| Compound | Space group | Functional | Transverse wave speed c$_{T}$ [km/s] |
|---|---|---|---|
| Y2Ni3 | Cmce | ML-r2SCAN | 2.01 |
| rhombohedral Y$_{8}$NO$_{4}$S$_{3}$ | R$\bar{3}$m | ML-r2SCAN | 3.70 |
| BaTi4O8 | P-1 | ML-r2SCAN+U | 3.28 |
| orthorhombic Pt$_{3}$Sc | Cmcm | ML-r2SCAN | 2.10 |
| YAs3S6 | P21/m | ML-r2SCAN+rVV10 | 2.10 |
| monoclinic Ba$_{2}$AlGe$_{2}$ | C2/m | ML-r2SCAN | 2.11 |
| Sc2Nb3N4 | C2/m | ML-r2SCAN | 4.75 |
| rhombohedral Ti$_{2}$IrN | R$\bar{3}$m | ML-r2SCAN | 3.35 |
| monoclinic LiCd$_{2}$AlSe$_{2}$S$_{2}$ | Cm | ML-r2SCAN+rVV10 | 2.01 |
| triclinic Sn$_{6}$H$_{12}$CaN$_{4}$O$_{9}$S$_{2}$ | P$\bar{1}$ | ML-r2SCAN+rVV10 | 1.86 |
| NiTiS2 | Pnma | ML-r2SCAN | 3.73 |
| cubic Pt$_{2}$AlSe | Fm$\bar{3}$m | ML-r2SCAN | 1.25 |